Estimates for ideal, clean interfaces

When the DyH₂(111)/Ta₂Ni(110) interface is calculated with ML-predicted r²SCAN+rVV10, the work of separation is 2.96 J/m².

When the Pt(100)/Zr₃AlN(010) interface is calculated with ML-predicted r²SCAN+rVV10, the work of separation is 6.22 J/m².